Machine-learning estimates, not calculations

| formula | method | remark | interfacial work of separation [J/m2] |
|---|---|---|---|
| tetragonal CoPt(001) on an emplectite BiCuS<sub>2</sub>(001) substrate | ML-estimated r2SCAN+rVV10 | this method failed a lab check: work of separation | 2.6 |
| β-WP<sub>2</sub>(111) on an orthorhombic PtGe<sub>2</sub>(010) substrate | ML-estimated r2SCAN+rVV10 | - | 2.3 |
| tetragonal YSi<sub>2</sub>(103) on a hexagonal Be(0001) substrate | ML-estimated r2SCAN+rVV10 | - | 1.7 |
| tetragonal TiAlN<sub>2</sub>(001) [rock salt (100)] on an orthorhombic OsAs<sub>2</sub>(101) substrate | ML-estimated r2SCAN+rVV10 | this method failed a lab check: work of separation | 2.3 |
| cubic NiAl(110) on a monoclinic CuAl(10-1) substrate | ML-estimated r2SCAN+rVV10 | - | 2.8 |
| Fm-3m Cs2ZrCl6(100) on R-3m Sr3P2O8(01-12) | ML-estimated r2SCAN+rVV10 | - | 0.3 |
| trigonal La<sub>2</sub>O<sub>2</sub>Se(0001) on a hexagonal CdS(10-10) substrate | ML-estimated r2SCAN+rVV10 | - | 0.9 |
| hexagonal Sc<sub>5</sub>Ge<sub>3</sub>(10-11) on a tetragonal CuAl<sub>2</sub>(101) substrate | ML-estimated r2SCAN+rVV10 | - | 2.6 |
| A-type sesquioxide-structured La<sub>2</sub>O<sub>3</sub>(0001)–Ca(001) interface | ML-estimated r2SCAN+rVV10 | this method failed a lab check: a work of adhesion's change between two substrates | 1.1 |
| fluorite ThO<sub>2</sub>(110) on a rhombohedral BiAlO<sub>3</sub>(11-20) substrate | ML-estimated r2SCAN+rVV10 | - | 1.6 |
| orthorhombic Ir<sub>2</sub>Si(001) on a fcc Th(100) substrate | ML-estimated r2SCAN+rVV10 | - | 4.3 |
| hexagonal Hf<sub>5</sub>Si<sub>3</sub>(10-10) on a monoclinic La<sub>2</sub>Si<sub>2</sub>O<sub>7</sub>(011) substrate | ML-estimated r2SCAN+rVV10 | this method failed a lab check: work of separation | 1.7 |
| Cmcm NbB(010) on Cmc21 Cs2S3(110) | ML-estimated r2SCAN+rVV10 | this method failed a lab check: work of separation | 1.5 |
| bcc Mo(100) on a tetragonal Sr<sub>4</sub>P<sub>2</sub>O(101) substrate | ML-estimated r2SCAN+rVV10 | this method failed a lab check: work of separation | 1.7 |
| tetragonal BaTiO<sub>3</sub>(100) on an orthorhombic CoAsS(010) substrate | ML-estimated r2SCAN+rVV10 | - | 0.8 |
| C2/m Pt3Si(10-1) on R-3c AlF3(11-20) | ML-estimated r2SCAN+rVV10 | this method failed a lab check: work of separation | 0.4 |